A fitted model's guesses for real and hypothetical materials (not simulated directly).

With ML-r2SCAN meta-GGA, we obtain for monoclinic PbSc₃N₂ (No. 4) a plasma frequency of 3.3 eV. With ML-r2SCAN meta-GGA, we obtain for triclinic Y₂GeAs (No. 2) a plasma frequency of 2.6 eV. With ML-r2SCAN meta-GGA, we obtain for orthorhombic Ca₄ZnGe₃ (No. 25) a plasma frequency of 2.5 eV. With ML-r2SCAN meta-GGA, we obtain for Sr5Cr2Zn5 (C2/m) a plasma frequency of 2.4 eV.